Estimated by a model fitted to DFT

ML-predicted r2SCAN+rVV10 predicts that a film of P4/mmm FePd(101) on Fm-3m Pt(111) has a work of separation of 4.2 J/m².

ML-predicted r2SCAN+rVV10 predicts that a film of I4/m Nb5Se4(100) on Cmcm LaRh(111) has a work of separation of 1.13 J/m².

ML-predicted r2SCAN+rVV10 predicts that Pm-3m RuAl(110) on R-3m KYS2(0001) (remark: this method failed a lab check: work of separation) has a work of separation of 0.36 J/m².

ML-predicted r2SCAN+rVV10 predicts that Pm-3n Mo3Ga(110) on P3121 AlAsO4(10-12) (remark: this method failed a lab check: work of separation) has a work of separation of 3.41 J/m².

ML-predicted r2SCAN+rVV10 gives a film of P213 RhSi(100) on Fm-3m Ag(111) a work of separation of 2.09 J/m².

ML-predicted r2SCAN+rVV10 predicts that Pm-3m PrB6(111) on Pnma SrCaGe(100) (remark: this method failed a lab check: work of separation) has a work of separation of 0.95 J/m².

ML-predicted r2SCAN+rVV10 predicts that a film of I4/mcm Mo5Si3(110) on P-6m2 WN(0001) has a work of separation of 5.85 J/m².

ML-predicted r2SCAN+rVV10 predicts that a film of P4mm BaTiO3(100) on F-43m ScNiBi(100) has a work of separation of 1.69 J/m².

ML-predicted r2SCAN+rVV10 gives P-6m2 TaN(11-20) on Pm-3m YPt3(111) a work of separation of 4.31 J/m².

ML-predicted r2SCAN+rVV10 gives a film of C2/m AlNbO4(20-1) on P-3m1 AgScSe2(10-14) a work of separation of 0.93 J/m².

ML-predicted r2SCAN+rVV10 gives P4/mmm NbRu(111) on P42/mnm GeO2(101) (remark: this method failed a lab check: work of separation) a work of separation of 3.2 J/m².

ML-predicted r2SCAN+rVV10 predicts that a film of Fm-3m Co(111) on P63/mmc Tl(10-10) has a work of separation of 2.04 J/m².